double perovskite Sr₂YOsO₆ / ML-HSE06 / electronic permittivity: 4.5
ordered Mg₀.₄Zn₀.₆Se₀.₂Te₀.₈ [I4̄m2] / ML-HSE06 / electronic permittivity: 6.1
MgZrAs2O6 [P3m1] / ML-r2SCAN / electronic permittivity: 3.7
SmBi2O4Cl [P4/mmm] / ML-r2SCAN / electronic permittivity by r2SCAN: 5.1
Zn2CuTeO6 [R3] / ML-r2SCAN / electronic permittivity: 4.9
Cs₆BiTe₄Br [P6₃mc] / ML-HSE06 / electronic permittivity: 4.0
K₄Li₄Ti₂Ga₂S₁₁ [Cmmm] / ML-r2SCAN / electronic permittivity: 4.4
AgCu(SeO₄)(OH) [P2₁/m] / ML-HSE06 / electronic permittivity: 3.6
Sc₂Fe₁₄Si₇Ni₉O₄₇ [P1] / ML-r2SCAN+U and HSE06 / electronic permittivity: 4.1
CaCu₂SnSiTe₄ [P1] / ML-r2SCAN / electronic permittivity: 15
Be₂PbSiP₄ [I4̄] / ML-r2SCAN / electronic permittivity by r2SCAN: 12
Ca7MgGa24N48 [P63mc] / ML-HSE06, on the structure from r2SCAN / electronic permittivity in HSE06: 5.0